Rough figures, taken from calculations and perturbed at random.

For a (11-24) grain boundary in ruthenium with carbon occupying interstitial position 2, the average segregation energy per defect expected from approximate r2SCAN (Ansatz, on a learned potential's structure, coarse mesh) is -1.22 eV.
According to approximate HSE06 (VASP, on a learned potential's structure, mesh ang: 20), the average segregation energy per defect for a Σ = 19 (331) grain boundary in Rh with O inserted into cavity 1 equals -1.03 eV.
If approximate r2SCAN is used for a Σ = 5 (310) grain boundary in molybdenum with a substitutional S solute occupying the roomy site, the resulting average segregation energy per defect is -2.22 eV.
Property: average segregation energy per defect; system: a Σ3(111) grain boundary in Cu with C in hole 1, in a 5-fold cell; approximate r2SCAN value: -0.12 eV.
The table lists the approximate r2SCAN (VASP, on a learned potential's structure, coarse mesh) average segregation energy per defect for a Σ5(310) grain boundary in Cu with O in hole 1 and O in hole 2 and O in hole 3 as about -1.20 eV.
[approximate r2SCAN] The average segregation energy per defect for a (11-23) grain boundary in Ru with S in hole 2 and its roomy atom taken out is about -3.2 eV.
Going by approximate r2SCAN (Ansatz, on a learned potential's structure, mesh ang: 32), the average segregation energy per defect for a Σ19(116) W grain boundary with B at interstitial sites 1 and 2 should be about -3.36 eV.
